Machine-learning estimates, not calculations

At the surrogate r²SCAN+rVV10 level, a film of ZnSnSb<sub>2</sub>(110) [I-42d] on AgGaTe<sub>2</sub>(110) [I-42d] shows a work of separation of 1 J/m².
At the surrogate r²SCAN+rVV10 level, a film of Hf<sub>2</sub>S(0001) [P6<sub>3</sub>/mmc] on TiO<sub>2</sub>(100) [P4<sub>2</sub>/mnm] (remark: this method failed a lab check: work of separation) shows a work of separation of 3.1 J/m².
At the surrogate r²SCAN+rVV10 level, a film of TaMoN(001) [P4/nmm] on RhSi(100) [P2<sub>1</sub>3] shows a work of separation of 1.8 J/m².
According to surrogate r²SCAN+rVV10, a film of NiAl(110) [Pm-3m] on Ac(111) [Fm-3m] has a work of separation of 2.3 J/m².
According to surrogate r²SCAN+rVV10, P-3m1 BaMg2Bi2(10-11) on Fdd2 Sr3As4(010) has a work of separation of 0.6 J/m².
According to surrogate r²SCAN+rVV10, P-4m2 InGaAs2(112) [zincblende (110)] on Pnma SrHfO3(001) has a work of separation of 1.3 J/m².
According to surrogate r²SCAN+rVV10, a film of NaErS<sub>2</sub>(0001) [R-3m] on CdSe(11-20) [P6<sub>3</sub>mc] has a work of separation of 0.3 J/m².
At the surrogate r²SCAN+rVV10 level, the interface between Ir(111) and LiTaO<sub>3</sub>(10−10) (remark: this method failed a lab check: a work of adhesion's change between two substrates) shows a work of separation of 1.4 J/m².
According to surrogate r²SCAN+rVV10, the interface between Ni(111) and LiF(110) (remark: this method failed a lab check: a work of adhesion's change between two substrates) has a work of separation of 0.6 J/m².
At the surrogate r²SCAN+rVV10 level, Fm-3m LaTe(100) on Pm-3m YbIn(111) shows a work of separation of 1.2 J/m².
At the surrogate r²SCAN+rVV10 level, a film of Ni<sub>3</sub>N(10-11) [P6<sub>3</sub>22] on Ni<sub>3</sub>Se<sub>2</sub>(10-11) [R32] shows a work of separation of 2.5 J/m².
At the surrogate r²SCAN+rVV10 level, the interface between Pt(001) and CoSi<sub>2</sub>(111) (remark: this method has passed no lab check, and failed one on pairs that react) shows a work of separation of 4.6 J/m².